A fitted model's guesses for possibly hypothetical materials:

ML-r2SCAN + spin-orbit coupling run on Na2CeUN4 (P2/m, monoclinic) finished: conduction-band spin splitting = 0.0 meV
ML-r2SCAN + spin-orbit coupling run on ZnBaSn2P4 (I-4, tetragonal) finished: conduction-band spin splitting = 0.1 meV
ML-r2SCAN + spin-orbit coupling run on Y4Cd3F18 (I-43m) finished: conduction-band spin splitting = 0.0 meV
ML-r2SCAN + spin-orbit coupling run on C13H15Cl2NO (P21, monoclinic) finished: conduction-band spin splitting = 0.0 meV
ML-r2SCAN + spin-orbit coupling run on C6H8CdP10O2 (Fdd2, orthorhombic) finished: conduction-band spin splitting = 0.1 meV
ML-r2SCAN + spin-orbit coupling run on Na3PbF7 (Cm, monoclinic) finished: conduction-band spin splitting = 0.0 meV
ML-r2SCAN + spin-orbit coupling run on BaRa3TeO5 (P4/nmm, tetragonal) finished: conduction-band spin splitting = 0.0 meV
ML-r2SCAN + spin-orbit coupling run on Cs2LaIn3Ni4Bi2Cl18 (P-1, triclinic) finished: conduction-band spin splitting = 0.0 meV
ML-r2SCAN + spin-orbit coupling run on Cs3Fr3CaCl8 (R-3m, rhombohedral) finished: conduction-band spin splitting = 0.0 meV
ML-r2SCAN + spin-orbit coupling run on BaKRhF6 (P312, trigonal) finished: conduction-band spin splitting = 6.1 meV
ML-r2SCAN + spin-orbit coupling run on Cs3SrSn2Br9 (P-3m1, trigonal) finished: conduction-band spin splitting = 0.0 meV
ML-r2SCAN + spin-orbit coupling run on Rb2HfSe3 (R3c, rhombohedral) finished: conduction-band spin splitting = 0.2 meV